1. amorphous Y54Si27Zr19 oxide: ML-r²SCAN (remark: a learned potential made the glass) total dielectric constant (electronic + ionic) 15.3
2. amorphous Ge11Se8Si40Te41: ML-r²SCAN (remark: a learned potential made the glass) total dielectric constant (electronic + ionic) 12.6
3. amorphous Hf0.68Li0.32O1.52: ML-r²SCAN (remark: a learned potential made the glass) total dielectric constant (electronic + ionic) 17.0
4. amorphous Ti0.65Si0.23Te0.07Nb0.05O2.025: ML-r²SCAN (remark: a learned potential made the glass) total dielectric constant (electronic + ionic) 17.6
5. amorphous Hf0.83Sc0.17O1.915: ML-r²SCAN (remark: a learned potential made the glass) total dielectric constant (electronic + ionic) 19.4
6. amorphous Sn52In30Si18 oxide: ML-r²SCAN (remark: a learned potential made the glass) total dielectric constant (electronic + ionic) 13.1
7. amorphous Si42Mo39Y19 oxynitride with 41% N: ML-r²SCAN (remark: a learned potential made the glass) total dielectric constant (electronic + ionic) 14.7
8. amorphous P22Sb17Te46Se15: ML-r²SCAN (remark: a learned potential made the glass) total dielectric constant (electronic + ionic) 31.0